| Compound | Symmetry | Case | Functional | Result |
|---|---|---|---|---|
| Sc3Tl2AgS6 | P21/c, monoclinic | at a temperature of 300 K | ML-r²SCAN | isotopically pure lattice thermal conductivity 0.77 W/(m K) |
| (11-20)-oriented Zr5Ga6Fe2Pd3 surface | P-6m2, hexagonal | - | ML-RPBE | adsorption energy of CO by RPBE -1.83 eV |